Estimated by a model fitted to DFT

estimated r²SCAN+rVV10 predicts that the V (110)/Bi2O3 (−101) interface (remark: this method failed a lab check: a work of adhesion's change between two substrates) has an ideal work of separation (W_sep) of 3.16 J/m2. estimated r²SCAN+rVV10 predicts that Fm-3m MnSe(100) on Cmcm CaSO4(001) has a separation work of 0.38 J/m2. estimated r²SCAN+rVV10 gives the Ti (10-10)/CoAl (110) interface a separation work of 4.55 J/m2. estimated r²SCAN+rVV10 predicts that the TiSi (001)/Ta4AlC3 (0001) interface has a separation work of 3.91 J/m2.